{"compound": "Al0.875Ga0.125P0.6875Sb0.3125–In0.0625Al0.875Ga0.0625P heterointerface grown on In0.6875Ga0.3125P(001)", "method": "ML-HSE06 + spin-orbit coupling", "remark": "this method failed a lab check", "CBM of In0.0625Al0.875Ga0.0625P relative to Al0.875Ga0.125P0.6875Sb0.3125 [eV]": -0.23}
{"compound": "In0.5625Ga0.4375As0.5625P0.4375–Ga0.125In0.875P heterointerface grown on GaAs(001)", "method": "ML-HSE06 + spin-orbit coupling", "remark": "this method failed a lab check", "CBM of In0.875Ga0.125P relative to In0.5625Ga0.4375As0.5625P0.4375 [eV]": 0.06}
{"compound": "In0.375Ga0.625As0.4375P0.5625/In0.0625Al0.9375As0.5Sb0.5 on GaAs(001)", "method": "ML-HSE06 + spin-orbit coupling", "remark": "this method failed a lab check", "CBM of In0.0625Al0.9375As0.5Sb0.5 relative to In0.375Ga0.625As0.4375P0.5625 [eV]": 0.08}
{"compound": "Ga0.0625In0.9375As–In0.5625Al0.4375As0.6875P0.3125 heterointerface grown on In0.25Al0.75As0.25Sb0.75(001)", "method": "ML-HSE06 + spin-orbit coupling", "remark": "this method failed a lab check", "CBM of In0.5625Al0.4375As0.6875P0.3125 relative to In0.9375Ga0.0625As [eV]": 0.69}